Estimated by a model fitted to DFT

{"compound": "trigonal CaI2 (0001)/rhombohedral RbLaSe2 (11-20)", "method": "ML-r2SCAN+rVV10", "work of separation [J/m²]": 0.23}
{"compound": "cubic K2Pt (111)/cubic RuTe2 (111)", "method": "ML-r2SCAN+rVV10", "work of separation [J/m²]": 1.1}
{"compound": "Pt (111)/Sr-terminated SrHfO3 (010) (orthorhombic perovskite structure)", "method": "ML-r2SCAN+rVV10", "remark": "this method failed a lab check: a work of adhesion's change between two substrates", "work of separation [J/m²]": 1.18}
{"compound": "tetragonal RbAlF4 (100)/tetragonal BaTe2 (101)", "method": "ML-r2SCAN+rVV10", "work of separation [J/m²]": 0.44}